| Crystal | Space group | Case | Functional | Remark | Result |
|---|---|---|---|---|---|
| La(001)/TiN(001) interface | - | - | ML-r2SCAN+rVV10 | this method failed a lab check | work of separation 1.79 J/m² |
| Mg2O7V2 | P-1, No. 2 | N at the O position, at the allowed chemical potentials that minimize its formation energy | ML-r2SCAN with HSE06 band edges | further charges may be stable | formation energy with Fermi level in mid gap 3.73 eV |
| BaGa4O7 | C2/c, No. 15 | - | ML-r2SCANh | without LO-TO splitting | top optical phonon 845 cm-1 |
| CoLiO2 | R-3m, No. 166 | - | ML-DFT (r2SCAN) | - | electronic permittivity 5.82 |
| BiHg2La5 | I4/mcm, No. 140 | (0 0 1)-oriented surface | an ML model of the study of adsorption in HSE06+D4 (starting from r2SCAN's structures) | - | adsorption energy of NH3 by HSE06+D4 -1.03 eV |
| AlxGa1−xP (x = 0.125)/InxAl1−xAs (x = 0.5625) heterojunction on a (001) GaP substrate | - | - | ML-HSE06 with spin–orbit coupling | this method failed a lab check | hole barrier from the first layer into the second -0.71 eV |
| ZrC(100)–PdSe2 monolayer interface | - | - | ML-r2SCAN+rVV10 with HSE06 band edges | this method failed a lab check | electron barrier 0.86 eV |
| C7H3IFNO3 | P-1, No. 2 | - | ML-hybrid DFT (HSE06) | - | predicted band gap 3.17 eV |